Crystal, Method, Remark, Work of separation [J/m²]
Fm-3m PtSn2(110) on Fm-3m VH2(110), ML-r2SCAN+rVV10, this method failed a lab check, 1.7
film of cubic BaF2(110) on cubic Rb2S(110), ML-r2SCAN+rVV10, this method failed a lab check, 0.6
film of rhombohedral CaPtF6(01-12) on monoclinic V2O5(001), ML-r2SCAN+rVV10, this method failed a lab check, 0.2
"film of NaCl-type HoAs(100) on hexagonal MoTe2(0001), fit 2", ML-r2SCAN+rVV10, this method failed a lab check, 0.4
Fm-3m TiN(100) on P63/mmc MoS2(0001), ML-r2SCAN+rVV10, this method failed a lab check, 0.8
"I-42d ZnSnP2(110) on P3221 SiO2(10-11), fit 3", ML-r2SCAN+rVV10, this method failed a lab check, 1.6
film of orthorhombic HfSi2(010) on tetragonal BaCu2O2(001), ML-r2SCAN+rVV10, this method failed a lab check, 2.3
P63/mmc BaAgP(0001) on P21/m TiS3(10-1), ML-r2SCAN+rVV10, this method failed a lab check, 1.0
film of cubic InP(111)A on orthorhombic AlGaN2(010) [wurtzite (10-10)], ML-r2SCAN+rVV10, this method failed a lab check, 1.6
"film of hexagonal Nb3S4(10-10) on rutile-type RuO2(110), fit 2", ML-r2SCAN+rVV10, this method failed a lab check, 2.2
film of hexagonal Mg(10-11) on hexagonal ScB2(10-11), ML-r2SCAN+rVV10, this method failed a lab check, 2.0
"I41/amd Sn(110) on Pnma Ni2Si(001), fit 2", ML-r2SCAN+rVV10, this method failed a lab check, 2.5